monoclinic MnCo15Pd14Pt21 (space group C2/m) by ML-DFT-r2SCAN → reflectance at 550 nm 66.2 %
tetragonal NbCoBi (space group I4/mmm) by ML-DFT-r2SCAN → reflectance at 550 nm 54.4 %
tetragonal Zr3AsN (space group P42/n) by ML-DFT-r2SCAN → reflectance at 550 nm 51.0 %
LaNiO3 (space group P-62c) by ML-DFT-r2SCAN → reflectance at 550 nm 15.6 %
orthorhombic Sr3Au4Te4 (space group Immm) by ML-r2SCAN+rVV10 → reflectance at 550 nm 35.3 %
Ni5Ga3Ge2 (space group Cmcm) by ML-DFT-r2SCAN → reflectance at 550 nm 46.8 %
rhombohedral Pd2AgO4 (space group R-3m) by ML-DFT-r2SCAN → reflectance at 550 nm 35.6 %
HfZrPd (space group I4mm) by ML-DFT-r2SCAN → reflectance at 550 nm 60.7 %
monoclinic La2MnIrN4 (space group C2/c) by ML-DFT-r2SCAN → reflectance at 550 nm 34.6 %
orthorhombic NbTaAg6 (space group Pmm2) by ML-DFT-r2SCAN → reflectance at 550 nm 57.3 %
tetragonal Mg5Pt4Sn (space group P4/mmm) by ML-DFT-r2SCAN → reflectance at 550 nm 74.2 %
MgCa2Al6 (space group P6/mmm) by ML-DFT-r2SCAN → reflectance at 550 nm 67.1 %